Calculated results with some random noise added

{"compound": "GeO2", "space_group": "P3121", "system": "Cl migration by the vacancy mechanism, α-quartz, on O's site, paired with a vacancy of O, charge +1", "method": "approximate r2SCAN", "hopping barrier for long-range diffusion (along [0 0 1]) [eV]": 4.25}
{"compound": "LaAlO3", "system": "+2 state of the Hf interstitial, rhombohedral, unpaired electrons: 2", "method": "approximate r2SCAN", "remark": "In HSE06 the form with 0 unpaired electrons is 0.05 eV lower, and its own barrier is 2.66 eV", "long-range migration barrier (in all three dimensions) [eV]": 2.41}
{"compound": "Cu2O", "space_group": "Pn-3m", "system": "interstitial Ge diffusion, cuprite, charge 0", "method": "approximate r2SCAN", "remark": "The lowest form's or the saddle's largest moves, in the smaller cell and then in HSE06, add up to over 0.8 Å, so HSE06's value is less sure", "long-range migration barrier (in all three dimensions) [eV]": 0.87}
{"compound": "ZrSiO4", "system": "+5 state of interstitially diffusing P, zircon-type", "method": "approximate r2SCAN", "remark": "r2SCAN's barrier changed by -0.30 eV from the smaller supercell to the larger, so it may not be converged in the cell's size; In r2SCAN a form with the displaced host atom further from the guest, or the host further rearranged, lies up to 0.6 eV below the lowest compact form", "migration enthalpy (along [0 0 1]) [eV]": 1.27}
{"compound": "SnO", "space_group": "P4/nmm", "system": "migration of interstitial Br, tetragonal, charge -1", "method": "approximate HSE06", "remark": "The lowest form's or the saddle's largest moves, in the smaller cell and then in HSE06, add up to over 0.8 Å, so HSE06's value is less sure", "kinetic barrier to long-range diffusion (within the (0 0 1) plane) [eV]": 0.52}
{"compound": "In2O3", "space_group": "Ia-3", "system": "substitutional S on the O sublattice diffusing with a O vacancy [+2], bixbyite", "method": "approximate HSE06", "activation energy for migration (in all three dimensions) [eV]": 2.5}
{"compound": "fcc Cu", "system": "diffusing O interstitials", "method": "approximate r2SCAN", "diffusion barrier (in all three dimensions) [eV]": 1.38}
{"compound": "InGaAs2", "space_group": "P-4m2", "system": "copper migration by the interstitial mechanism, ordered zinc-blende, charge +1", "method": "approximate HSE06", "remark": "The lowest form's or the saddle's largest moves, in the smaller cell and then in HSE06, add up to over 0.8 Å, so HSE06's value is less sure", "migration barrier (within the (0 0 1) plane) [eV]": 0.54}
{"compound": "fluorite CaF2", "system": "Ca-site Cd with an adjacent Ca vacancy carrying total charge -2", "method": "approximate r2SCAN", "activation energy for migration (in all three dimensions) [eV]": 2.13}
{"compound": "SrTiO3", "space_group": "I4/mcm", "system": "tantalum migration by the interstitial mechanism, tetragonal, charge +5", "method": "approximate r2SCAN", "long-range migration barrier (in all three dimensions) [eV]": 3.33}
{"compound": "Al2O3", "space_group": "R-3c", "system": "interstitial Li carrying total charge +1, corundum", "method": "approximate r2SCAN", "hopping barrier for long-range diffusion (within the (0 0 1) plane) [eV]": 2.07}
{"compound": "monoclinic ZrO2", "system": "vacancy-mediated Hf_Zr (V_Zr partner) carrying total charge -4", "method": "approximate HSE06", "migration barrier (along [0 0 1]) [eV]": 2.83}
{"compound": "Ga2O3", "space_group": "C2/m", "system": "substitutional Cl on the O sublattice diffusing with a O vacancy in charge state +1, β-phase", "method": "approximate r2SCAN", "migration barrier (along [0 1 0]) [eV]": 3.56}
{"compound": "ZnS", "space_group": "F-43m", "system": "Cu_Zn bound to a nearest-neighbour Zn vacancy carrying total charge -2, zinc-blende, unpaired electrons: 1", "method": "approximate HSE06", "activation energy for migration (in all three dimensions) [eV]": 0.95}
{"compound": "TiSi2", "system": "vacancy-assisted Mo on Ti sites (with V_Ti), C54", "method": "approximate r2SCAN", "remark": "In r2SCAN the search met a form with two or more host atoms on other elements' sites, 1.2 eV under the path's top", "long-range migration barrier (in all three dimensions) [eV]": 5.03}
{"compound": "WS2", "space_group": "P63/mmc", "system": "interstitial As diffusion, bulk 2H, charge -1", "method": "approximate HSE06", "remark": "In r2SCAN a form with the displaced host atom further from the guest, or the host further rearranged, lies up to 0.3 eV below the lowest compact form", "long-range migration barrier (within the (0 0 1) plane) [eV]": 1.35}
{"compound": "rhombohedral LiTaO3", "system": "+4 state of Ge(i)", "method": "approximate HSE06", "migration energy (in all three dimensions) [eV]": 2.9}
{"compound": "AlAs", "space_group": "F-43m", "system": "migration of interstitial Li, zinc-blende, charge +1", "method": "approximate r2SCAN", "migration energy (in all three dimensions) [eV]": 0.57}
{"compound": "Ni", "system": "Ti_Ni with a neighbouring V_Ni, fcc", "method": "approximate r2SCAN", "migration enthalpy (in all three dimensions) [eV]": 1.52}
{"compound": "Y2O3", "system": "Na interstitial, q = +1, bixbyite", "method": "approximate r2SCAN", "migration barrier (in all three dimensions) [eV]": 1.24}
{"compound": "BAs", "space_group": "F-43m", "system": "Co migration by the interstitial mechanism, zinc-blende, charge 0, unpaired electrons: 1", "method": "approximate HSE06", "long-range migration barrier (in all three dimensions) [eV]": 1.33}
{"compound": "TaN", "space_group": "P-6m2", "system": "Al_Ta with a neighbouring V_Ta, WC-type", "method": "approximate r2SCAN", "remark": "2 of the search's elastic bands or relaxations gave no result, which could hide a lower path", "hopping barrier for long-range diffusion (within the (0 0 1) plane) [eV]": 3.4}
{"compound": "zinc-blende GaP", "system": "As_P-V_P pair with charge +1", "method": "approximate r2SCAN", "long-range migration barrier (in all three dimensions) [eV]": 3.13}
{"compound": "MgO", "space_group": "Fm-3m", "system": "Cl on interstitial sites in the -1 charge state, rock-salt", "method": "approximate r2SCAN", "activation energy for migration (in all three dimensions) [eV]": 0.94}
{"compound": "Ir", "space_group": "Fm-3m", "system": "Ge migration by the vacancy mechanism, fcc, on Ir's site, paired with a vacancy of Ir", "method": "approximate r2SCAN", "migration barrier (in all three dimensions) [eV]": 1.87}
{"compound": "YF3", "system": "interstitial Zr in the +4 charge state, orthorhombic", "method": "approximate r2SCAN", "remark": "The lowest form's or the saddle's largest moves, in the smaller cell and then in HSE06, add up to over 0.8 Å, so HSE06's value is less sure", "migration barrier (along [0 1 0]) [eV]": 2.11}
{"compound": "hafnon, HfSiO4", "system": "S_O + V_O complex with charge 0", "method": "approximate r2SCAN", "remark": "At the highest saddle the closed shell isn't the lowest electronic state", "migration barrier (in all three dimensions) [eV]": 4.27}
{"compound": "SiC", "space_group": "F-43m", "system": "Cr interstitial [+1], 3C, unpaired electrons: 5", "method": "approximate HSE06", "kinetic barrier to long-range diffusion (in all three dimensions) [eV]": 2.67}
{"compound": "rutile SnO2", "system": "O-site F with an adjacent O vacancy, q = +3", "method": "approximate r2SCAN", "remark": "The guest and the vacancy have formal charges of one sign, so they may repel, and be kept together only by the definition", "migration energy (in all three dimensions) [eV]": 1.18}
{"compound": "ZnTe", "space_group": "F-43m", "system": "As_int, q = +1, zinc-blende", "method": "approximate r2SCAN", "migration energy (in all three dimensions) [eV]": 0.58}
{"compound": "TiN", "system": "mobile interstitial O, rock-salt", "method": "approximate r2SCAN", "hopping barrier for long-range diffusion (in all three dimensions) [eV]": 1.37}
{"compound": "HfO2", "system": "W(i) [+2], polar orthorhombic", "method": "approximate r2SCAN", "rate-limiting migration barrier (along [1 0 0]) [eV]": 2.52}